Rough figures, taken from calculations and perturbed at random.

Result for vacancy-mediated Au diffusion on the Ir sublattice in Ir, approximate r2SCAN level, vacancy formation energy: 1.9 eV.
The approximate r2SCAN result for the ideal work of separation with unrelaxed surfaces of crystalline MoC/a-Al2O3, interfacial oxygen 4.5 nm⁻² (remark: a learned potential made the glass) is about 2.32 J/m2.
Applied to P63/mmc GaSe(0001) on R-3m RbHoSe2(0001) (remark: 4f levels left out), approximate r²SCAN+rVV10 with HSE06 band edges gives the VBO (GaSe relative to RbHoSe2) as about -1.49 eV.
The predicted ideal work of separation with unrelaxed surfaces for largely disordered AlTl/a-ZrO2, interfacial oxygen 4.5 nm⁻² (remark: a learned potential made the glass), using approximate r2SCAN, is 3.17 J/m2.
What does approximate r2SCAN give for the solute segregation energy ΔE_seg referenced to a bulk-like site in Ge of substitutional Se on Ge or Si sites at the Ge/Si0.25Ge0.75(001) interface (1.59×10¹⁴ atoms/cm²) (remark: the alloy is an ordered stand-in)? about -0.1 eV.
What does approximate r2SCAN give for the migration energy for two-dimensional diffusion in the (0 0 1) plane of interstitial Ti (Ti_i) diffusion in GaN (q=+3, unpaired electrons: 1)? about 2.07 eV.
